Learned estimates of DFT results for possibly hypothetical materials (not first-principles results)

Task: estimate the ML-r2SCAN result for the lithium manganese iridium germanide Li3Mn5Ir5Ge5 (space group Pmmn).
Answer: predicted energy gap 0.0 eV

Q: What does ML-r2SCAN give for MnSi6Rh (space group P4/mmm)?
A: The predicted energy gap is 0.0 eV.

Q: What does ML-r2SCAN give for the magnesium gallium nickel oxide Mg7Ga14NiO16 (space group P-4m2)?
A: The predicted energy gap is 0.0 eV.

Task: estimate the ML-r2SCAN result for the Sc-Zr-Ga compound ScZr2Ga9 (space group F-43m).
Answer: predicted energy gap 0.0 eV